A fitted model's guesses for materials that may not exist (not calculations)

| Formula | Symmetry | Functional | Interband imaginary permittivity ε″ at 0.75 eV |
|---|---|---|---|
| La3Ni4Al4 | I-43m | ML-r²SCAN | 41 |
| Cd4SbSe3 | I4/mmm | ML-r2SCAN+rVV10 | 4.3 |